To the reader: each result here is what a machine-learned model estimates the named functional would give, not a calculation or measurement. Some random noise has been added.

If you need the pair stabilization energy (energy saved by combining two neutral defects into a neutral complex) for a vacant O site in the first coordination shell of F at a site normally held by O in rutile GeO2, surrogate HSE06 gives -0.2 eV.
The predicted defect-pair binding energy (all species neutral, positive for attraction) for one W atom in place of a host B atom as a nearest neighbour of substitutional Ti on the B site in zinc-blende BAs, using surrogate HSE06, is -0.1 eV.
Next is a pair of adjacent defects in bixbyite Sc2O3 comprising one As atom in place of a host O atom and the Pt interstitial, where surrogate HSE06 puts the pair binding energy (neutral charge states, negative if unbound) at 4.50 eV.
For Ru on the Mo sublattice with an added Zn atom on top of the layer as its nearest neighbour in monolayer MoSe2, the defect binding energy (pair and separate parts all uncharged, positive means bound) expected from surrogate HSE06 is 1.2 eV.
For the association energy (energy released on pairing, with all species neutral) for Na substituting for W and one F atom in place of a host S atom side by side in bulk 2H-WS2, the surrogate HSE06 value is 2.40 eV.
Entry for the nearest-neighbour pair of Ca occupying one B site and Ti at an interstitial site in cubic BN (remark: all defects neutral): surrogate HSE06 pairwise binding energy = 5.6 eV.
For Si3N4 (P63/m) containing one Fe atom in place of a host Si atom and interstitial Cr as nearest neighbours, we find the surrogate HSE06 binding energy (drop in energy from two distant neutral defects to one neutral pair) to be 5.4 eV.
Surrogate HSE06 predicts the pair dissociation energy (energy needed to split the neutral pair into isolated neutral defects) for zinc-blende GaSb containing the Cl-on-Sb substitution and Li at a site normally held by Ga as nearest neighbours to be about 2.6 eV.
The neutral complex binding energy for a single Zr atom replacing W and the Sn_W substitutional defect on neighbouring sites in monolayer WSe2, according to surrogate HSE06, is about 0.9 eV.
The surrogate HSE06 data give the complex binding energy (sum of the two neutral formation energies minus that of the neutral pair) for a single Bi atom replacing S directly beside substitutional N on the S site in monolayer WS2 as about 1.4 eV.
Q: What is the surrogate HSE06 binding energy for a defect pair in monolayer MoS2 with Sc occupying one Mo site next to Te substituting for S (remark: all defects neutral)? A: 0.2 eV.
In surrogate HSE06, the neutral-pair binding energy (positive when the pair is more stable than its separate neutral parts) associated with a complex of Hf substituting for N and Cr at a site normally held by Si at nearest-neighbour separation in Si2N2O is 2.9 eV.
The pair binding strength (energy by which the neutral pair lies below its separate neutral constituents) for one C atom in place of a host Ga atom as a nearest neighbour of one Ta atom in place of a host Ga atom in GaN (P63mc), according to surrogate HSE06, is 0.8 eV.
For a complex of substitutional P on the O site and an interstitial Fe atom at nearest-neighbour separation in rutile SnO2, the surrogate HSE06 neutral-state binding energy is 2.6 eV.
